Learned estimates of DFT results for possibly hypothetical materials.

When a Li_Mg center in Ba1 Mg2 N2 (P-3m1, trigonal) (in the growth that favours it most) is calculated with ML-r2SCAN with HSE06 band edges (remark: further charges may be stable), the defect formation energy at mid-gap is 0.9 eV.
When Pd on As's site in Hf2RhIrAs2 (Pm) (in the growth that favours it most) is calculated with ML-r2SCAN with HSE06 band edges (remark: further charges may be stable), the defect formation energy at mid-gap is 3.1 eV.
When a N_i center in O7 P2 Si1 (P6_3/m, hexagonal) (in the growth that favours it most) is calculated with ML-r2SCAN with HSE06 band edges (remark: further charges may be stable), the defect formation energy at mid-gap is 4.9 eV.
We ran ML-r2SCAN with HSE06 band edges on a P_i center in H2 K1 O4 P1 (P2/c, monoclinic) (in the growth that favours it most) (remark: further charges may be stable) and found that its defect formation energy at mid-gap is 5.6 eV.
We ran ML-r2SCAN+rVV10 with HSE06 band edges on Y on Mg's site in Y2MgTe4 (Fd-3m) (in the growth that favours it most) (remark: further charges may be stable) and found that its defect formation energy at mid-gap is 0.1 eV.
When a C_As center in As4 Sr3 (Fdd2, orthorhombic) (in the growth that favours it most) is calculated with ML-r2SCAN+rVV10 with HSE06 band edges (remark: further charges may be stable), the defect formation energy at mid-gap is 3.3 eV.
We ran ML-r2SCAN with HSE06 band edges on a H_i center in Al1 In1 N2 (I-42d, tetragonal) (in the growth that favours it most) (remark: further charges may be stable) and found that its defect formation energy at mid-gap is 0.7 eV.
We ran ML-r2SCAN with HSE06 band edges on a N_O center in Al4 O9 Sr3 (P-1, triclinic) (in the growth that favours it most) (remark: further charges may be stable) and found that its defect formation energy at mid-gap is 2.0 eV.
When a F_Te center in Ba1 Ca4 Te5 (I4/mmm, tetragonal) (in the growth that favours it most) is calculated with ML-r2SCAN+rVV10 with HSE06 band edges (remark: further charges may be stable), the defect formation energy at mid-gap is 0.5 eV.
We ran ML-r2SCAN with HSE06 band edges on a F_S center in Cd1 S3 Zn2 (Cc, monoclinic) (in the growth that favours it most) (remark: further charges may be stable) and found that its defect formation energy at mid-gap is 0.8 eV.
We ran ML-r2SCAN+rVV10 with HSE06 band edges on a V_Sb center in In7 Nb1 Sb8 (F-43m, cubic) (in the growth that favours it most) (remark: further charges may be stable) and found that its defect formation energy at mid-gap is 2.2 eV.
When Sr on Ir's site in Sr2BiIrO6 (P21/c) (in the growth that favours it most) is calculated with ML-r2SCAN with HSE06 band edges (remark: further charges may be stable), the defect formation energy at mid-gap is 2.4 eV.